- ML GaSe in contact with As (0001): ML-r2SCAN+rVV10 unrelaxed interfacial cleavage energy 0.24 J m⁻²
- monolayer BiOI on Ni(111): ML-r2SCAN+rVV10 unrelaxed interfacial cleavage energy 0.68 J m⁻²
- ML phosphorene in contact with Re (0001): ML-r2SCAN+rVV10 unrelaxed interfacial cleavage energy 3.81 J m⁻²
- ML α-In2Se3 (tetrahedral In down) in contact with Ca2N: ML-r2SCAN+rVV10 unrelaxed interfacial cleavage energy 3.06 J m⁻²